Neural-network predictions for possibly hypothetical materials (not simulated directly)

## Cs2Mn2 (P-62m), Cs vacancy, in the growth that favours it most
ML-r2SCAN+rVV10 with HSE06 band edges results
remark: further charges may be stable
formation energy ΔEf with the Fermi level at the center of the bandgap: 1.05 eV

## defect spinel Zn2Ti3O8, Rh dopant on a Ti site (Rh_{Ti})
an ML model of the study of a defect (r2SCAN, against HSE06's band edges) results
remark: further charges may be stable
E_f(defect) at EF = (EV + EC)/2 for the most favorable chemical potentials: 0.81 eV

## Ta2FePtSn2 (I-42d), Al on Sn's site, in the growth that favours it most
ML-r2SCAN with HSE06 band edges results
remark: further charges may be stable
formation energy ΔEf with the Fermi level at the center of the bandgap: 0.75 eV

## Cu2HgSiTe2S2 (C2), interstitial Pr
an ML model of the study of a defect (r2SCAN, against HSE06's band edges) results
remark: further charges may be stable
E_f(defect) at EF = (EV + EC)/2 for the most favorable chemical potentials: 3.50 eV

## Mg2Zr3O8 (P6_3mc, no. 186), vacant Mg site (Va_{Mg}), Δμ at the growth limit of lowest defect ΔHf
ML-r2SCAN with HSE06 band edges results
remark: further charges may be stable
formation energy ΔEf with the Fermi level at the center of the bandgap: 1.74 eV

## ZrW2O8 (C2/m), interstitial Zr, in the growth that favours it most
ML-r2SCAN+rVV10 with HSE06 band edges results
remark: further charges may be stable
formation energy ΔEf with the Fermi level at the center of the bandgap: 0.11 eV

## ZnGaAlO4 (C2/m, no. 12), Li dopant on a Zn site (Li_{Zn}), Δμ at the growth limit of lowest defect ΔHf
ML-r2SCAN with HSE06 band edges results
remark: further charges may be stable
formation energy ΔEf with the Fermi level at the center of the bandgap: 0.54 eV

## CaAlTiN3 (Cc, no. 9), C dopant on a N site (C_{N})
an ML model of the study of a defect (r2SCAN, against HSE06's band edges, with one trapped carrier's self-interaction removed) results
remark: further charges may be stable
E_f(defect) at EF = (EV + EC)/2 for the most favorable chemical potentials: 1.46 eV

## Sr2ZnAsP (C2/m, no. 12), Te dopant on a P site (Te_{P}), Δμ at the growth limit of lowest defect ΔHf
ML-r2SCAN+rVV10 with HSE06 band edges results
remark: further charges may be stable
formation energy ΔEf with the Fermi level at the center of the bandgap: 1.08 eV

## Pb4OSe3 (Pmn21), Nd on Pb's site, in the growth that favours it most
ML-r2SCAN with HSE06 band edges results
remark: further charges may be stable
formation energy ΔEf with the Fermi level at the center of the bandgap: 0.59 eV

## Mg3Cd2Cu10O20 (Pca2_1, no. 29), O self-interstitial (O_{i}), Δμ at the growth limit of lowest defect ΔHf
ML-r2SCAN with HSE06 band edges results
remark: further charges may be stable
formation energy ΔEf with the Fermi level at the center of the bandgap: 1.89 eV

## BaAuGaSe3 (R3), Se on Ba's site, in the growth that favours it most
ML-r2SCAN+rVV10 with HSE06 band edges results
remark: further charges may be stable
formation energy ΔEf with the Fermi level at the center of the bandgap: 0.98 eV

## AgCd2InS4 (I-42m), Cu on Cd's site, in the growth that favours it most
ML-r2SCAN+rVV10 with HSE06 band edges results
remark: further charges may be stable
formation energy ΔEf with the Fermi level at the center of the bandgap: 0.54 eV

## Al2H3F3 (P1, no. 1), vacant H site (Va_{H}), Δμ at the growth limit of lowest defect ΔHf
ML-r2SCAN with HSE06 band edges results
remark: further charges may be stable
formation energy ΔEf with the Fermi level at the center of the bandgap: 1.10 eV

## hexagonal perovskite Ba5Ta4O15, Zn dopant on a Ta site (Zn_{Ta}), Δμ at the growth limit of lowest defect ΔHf
ML-r2SCAN with HSE06 band edges results
remark: further charges may be stable
formation energy ΔEf with the Fermi level at the center of the bandgap: 0.43 eV

## As2P9 (C2/c, no. 15), Se dopant on a P site (Se_{P}), Δμ at the growth limit of lowest defect ΔHf
ML-r2SCAN+rVV10 with HSE06 band edges results
remark: further charges may be stable
formation energy ΔEf with the Fermi level at the center of the bandgap: 0.99 eV